Machine-learning estimates, not calculations

monoclinic HfO2, interstitial H with one Ti atom in place of a host Hf atom as its nearest neighbour by ML-estimated HSE06 → complex binding energy for total charge +1 0.2 eV